A fitted model's guesses for possibly hypothetical materials

According to ML-r2SCAN meta-GGA, a Ru3Hf electrode on a-HfSiO4, with 2 interfacial O atoms per nm² (remark: a learned potential made the glass) has a rigid work of separation of 2.01 J m-2.
According to ML-r2SCAN meta-GGA, a BaCo electrode on a-Al2O3, with 4.5 interfacial O atoms per nm² (remark: a learned potential made the glass) has a rigid work of separation of 2.05 J m-2.
According to ML-r2SCAN meta-GGA, a Ti3Al electrode on a-ZrO2, with 4.5 interfacial O atoms per nm² (remark: a learned potential made the glass) has a rigid work of separation of 3.95 J m-2.
According to ML-r2SCAN meta-GGA, Re3Hf on amorphous SiO2 (remark: a learned potential made the glass) has a rigid work of separation of 2.36 J m-2.
At the ML-r2SCAN meta-GGA level, a NbW electrode on a-SiO2 (remark: a learned potential made the glass) shows a rigid work of separation of 2.22 J m-2.
At the ML-r2SCAN meta-GGA level, a TiW electrode on a-Al2O3, with 2 interfacial O atoms per nm² (remark: a learned potential made the glass) shows a rigid work of separation of 3.12 J m-2.
At the ML-r2SCAN meta-GGA level, a PtRu electrode on a-HfO2, with 2 interfacial O atoms per nm² (remark: a learned potential made the glass) shows a rigid work of separation of 2.06 J m-2.
At the ML-r2SCAN meta-GGA level, a Pd3W electrode on a-SiO2 (remark: a learned potential made the glass) shows a rigid work of separation of 0.32 J m-2.
According to ML-r2SCAN meta-GGA, a Mo3Zn electrode on a-SiO2 (remark: a learned potential made the glass) has a rigid work of separation of 0.82 J m-2.
At the ML-r2SCAN meta-GGA level, an AlGa electrode on a-SiO2 (remark: a learned potential made the glass) shows a rigid work of separation of 0.55 J m-2.
At the ML-r2SCAN meta-GGA level, a crystalline ReTi electrode on a-SiO2 (remark: a learned potential made the glass) shows a rigid work of separation of 2.95 J m-2.
According to ML-r2SCAN meta-GGA, Ti on amorphous ZrO2 (remark: a learned potential made the glass) has a rigid work of separation of 4.85 J m-2.